| Compound | Symmetry | Method | Result |
|---|---|---|---|
| Tl2ReO5 | P3 | ML-r2SCAN | electronic permittivity 4.1 |
| SrCdOS | P63mc, no. 186 | ML-r2SCAN | electronic permittivity 4.5 |
| C3A (Ca3Al2O6) | R3, no. 146 | ML-HSE06 | electronic permittivity 2.9 |
| NbSb3O8 | Pc | ML-r2SCAN | electronic permittivity by r2SCAN 5.3 |
| CoGaTaS5 | P-1 | ML-HSE06 | electronic permittivity 9 |
| bismuth iron oxide (BiFeO3) | Pna21, no. 33 | ML-HSE06 | electronic permittivity 6.1 |
| Hg2InP3Se8 | R-3m, no. 166 | ML-PBEsol+U, on the structure from r2SCAN | electronic permittivity 9 |
| La3SmY4I12 | Pm, no. 6 | ML-r2SCAN | electronic permittivity by r2SCAN 8 |
| ZnSrTi2O6 | I-42m, no. 121 | ML-HSE06 | electronic permittivity 5.0 |
| NiAs2O6 | C2, no. 5 | ML-r2SCAN and HSE06 | electronic permittivity 3.3 |
| AgMg2InTe4 | Pmn21, no. 31 | ML-r2SCAN and r2SCAN+rVV10 | electronic permittivity 6.5 |
| Fr2MoO4 | P2/c, no. 13 | ML-HSE06, on the structure from r2SCAN | electronic permittivity in HSE06 2.8 |
| BaAg2SiO2S2 | C2, no. 5 | ML-r2SCAN | electronic permittivity by r2SCAN 4.7 |
| Ba3Ge2Ru2O12 | P-1, no. 2 | ML-r2SCAN | electronic permittivity 5.7 |
| SrLaAgSe2Te | Cmcm, no. 63 | ML-HSE06 | electronic permittivity 6.6 |
| ZnSb3AuF12 | Cmc21, no. 36 | ML-HSE06 | electronic permittivity 2.6 |
| Pb3CuNb2O9 | P-4m2, no. 115 | ML-HSE06 | electronic permittivity 5.7 |
| Gd(OH)2Cl | P21/m, no. 11 | ML-r2SCAN | electronic permittivity 3.4 |
| Gd3GaS6 | Cmc21, no. 36 | ML-r2SCAN | electronic permittivity by r2SCAN 6.1 |
| rippite (KNbSi2O7) | - | ML-HSE06 | electronic permittivity 2.9 |
| K2NiInF7 | Cmcm, no. 63 | ML-HSE06 | electronic permittivity 2.1 |
| Ag2ZrSe3 | P1, no. 1 | ML-r2SCAN | electronic permittivity 11 |
| SrCeCu2O4 | C2/m, no. 12 | ML-HSE06 | electronic permittivity 4.4 |
| C14H15BrO3 | P21, no. 4 | ML-r2SCAN | electronic permittivity by r2SCAN 2.8 |